Estimated by a model fitted to DFT

ML-predicted HSE06 gives Be on Si's site next to Sc on C's site in 4H-SiC a binding energy (positive if they attract) (Be_Si(0) + Sc_C(+2) + h⁺ → Be_Si–Sc_C(+3)) of 3.45 eV.
estimated HSE06 predicts that a nearest-neighbor pair of zinc on the germanium site and gallium substituting for germanium in diamond-cubic Ge has a complex binding energy for total charge -2 of -0.38 eV.
surrogate HSE06 hybrid DFT gives a Fe-for-Al substitution next to a vanadium interstitial defect in aluminium nitride (AlN) a complex binding energy (Fermi energy at the conduction band edge, > 0 is attractive) of 0.96 eV.
ML-HSE06 predicts that B on Ga's site next to Ni on Ga's site in wurtzite GaN has a binding energy of the complex formed via B_Ga(0) + Ni_Ga(+1) → B_Ga–Ni_Ga(+1) of 0.3 eV.
estimated HSE06 predicts that a complex of fluorine at an oxygen site and a lithium atom occupying an aluminum site in α-Al2O3 (space group R-3c) has an energy lowering upon pairing, F_O(+1) + Li_Al(0) → F_O–Li_Al(+1) of 0.86 eV.
ML-predicted r2SCAN predicts that Co atom at an interstitial site [+3] in ZnS (zinc-blende) has a hopping barrier for long-range diffusion of 1.09 eV.
estimated HSE06 predicts that C on Ga's site next to S on P's site in zinc-blende GaP (remark: shallow levels aren't counted) has a +2/+1 ionization level above the VBM of 0.81 eV.
ML-HSE06 predicts that a Sb_Si substitution paired with an extra, interstitial Co atom in silicon has a fixed-charge binding energy for Sb_Si(+1) + Co_i(0) + e⁻ → Sb_Si–Co_i(0) of 0.06 eV.
estimated r2SCAN gives Sr on the In site paired with a In vacancy in the -4 charge state in In2O3 (space group Ia-3) (bixbyite) a migration barrier of 2.26 eV.
ML-estimated HSE06 gives B on Si's site next to S on O's site in sinoite (Si2N2O) a pair binding energy (B_Si(-1) + S_O(0) → B_Si–S_O(-1)) of 0.71 eV.
ML-HSE06 predicts that the 1NN complex of one Na atom in place of a host Zr atom with the Ba-on-Zr substitution in baddeleyite (ZrO2) (remark: shallow levels aren't counted) has a +1/0 level relative to the VBM of 0.71 eV.
ML-HSE06 predicts that Si substituting for As with P substituting for Ga as its nearest neighbour in cubic GaAs has a E_B (neutral) of 1.62 eV.
ML-estimated HSE06 predicts that an interstitial O atom and one Na atom in place of a host Hf atom side by side in polar orthorhombic HfO2 (space group Pca21) has a complex binding energy for total charge +1 of 2 eV.
ML-estimated HSE06 gives the nearest-neighbour configuration of a single Y atom replacing W and Hf occupying one W site in 2H-WS2 (space group P63/mmc) (remark: shallow levels aren't counted) a ε(-1/-2) referenced to the valence band edge of 0.66 eV.
ML-predicted HSE06 gives the first-neighbour pair formed by a single Nb atom replacing Ti and interstitial Ni in tetragonal SrTiO3 (remark: shallow levels aren't counted) a +2/+1 level, VBM-referenced of 2.9 eV.
ML-HSE06 gives tungsten migration by the interstitial mechanism in Cu2O (space group Pn-3m) (cuprite, charge +1) a hopping barrier for long-range diffusion of 0.96 eV.
estimated HSE06 predicts that Mg substituting for W paired with substitutional N on the Se sublattice in bulk 2H-WSe2 (remark: shallow levels aren't counted) has a -2/-3 level relative to the VBM of 1.19 eV.
estimated HSE06 predicts that an empty In lattice site and substitutional B on the In site on neighbouring sites in CuAu-I ordered InGaAs2 (an ordered alloy) (remark: shallow levels aren't counted) has a transition level above valence band (-1/-2) of 0.43 eV.
ML-estimated HSE06 gives the In_Y-C_i complex in cubic Y2O3 (space group Ia-3) (remark: shallow levels aren't counted) a +4/+2 level relative to the VBM of 2.32 eV.
ML-estimated HSE06 gives a Mg_Ge substitution beside substitutional Al on the Ge sublattice in alpha-quartz GeO2 (space group P3121) a stabilization energy of the pair in Al_Ge(0) + Mg_Ge(+2) → Al_Ge–Mg_Ge(+2) of 1.37 eV.
ML-estimated HSE06 predicts that the 1NN complex of the In-on-Si substitution with the Na-on-Si substitution in zircon, ZrSiO4 (remark: shallow levels aren't counted) has a (-1/-2) level measured from the valence band maximum of 1.67 eV.
ML-estimated r2SCAN predicts that Se_N bound to a nearest-neighbour N vacancy with charge -2 in Si3N4 (space group P63/m) (β-phase) has a rate-limiting migration barrier of 5.08 eV.
estimated HSE06 predicts that a complex of Ti on the In site and an extra, interstitial O atom in InGaZnO4 (space group P2/m) (an ordered alloy) has a complex binding energy with E_F at the conduction band's bottom of 1.22 eV.
ML-predicted r2SCAN gives Na migration by the vacancy mechanism in MgO (space group Fm-3m) (rock-salt, on Mg's site, paired with a vacancy of Mg, charge -3) a migration barrier of 2.03 eV.
surrogate r2SCAN gives interstitial Hf atoms [+2] in CaF2 (fluorite-type) a rate-limiting migration barrier of 1.91 eV.
surrogate HSE06 predicts that a single Cu interstitial with an interstitial O atom as its nearest neighbour in SiGe, ordered as zinc blende (the real alloy is random) (remark: shallow levels aren't counted) has a transition level above valence band (+1/-1) of 1 eV.
ML-predicted HSE06 predicts that the 1NN complex of a single Cl atom replacing O with C at a site normally held by O in rhombohedral perovskite LaAlO3 has a complex binding energy, C_O(0) + Cl_O(+1) → C_O–Cl_O(+1) of 0.47 eV.
surrogate HSE06 gives the Hf_La-Li_i complex in A-La2O3 a complex binding energy with E_F at the conduction band's bottom of 0.28 eV.
ML-HSE06 gives a nearest-neighbor pair of a lutetium atom occupying a zirconium site and carbon replacing an oxygen atom in HfZrO4 (space group Pc) (an ordered alloy) a complex binding energy for total charge -3 of -0.74 eV.
estimated HSE06 gives Li on Ga's site next to Sc on Ga's site in monoclinic Ga2O3 a complex binding energy for total charge -1 of 0.14 eV.
ML-estimated HSE06 gives the Zr_B-O_i pair in c-BN a binding energy (positive if they attract) (Zr_B(+1) + O_i(-2) → Zr_B–O_i(-1)) of 3.42 eV.
ML-estimated HSE06 gives Fe at an interstitial site next to B at a site normally held by Zn in wurtzite ZnO a neutral binding energy of 0.62 eV.